Formula  Symmetry  Method  Plasma frequency [eV]
CeFeSi  Pnma, No. 62  ML-r2SCAN  1.32
Hf₅Tl₂C₃  R3̄m, No. 166  ML-r2SCAN  3.93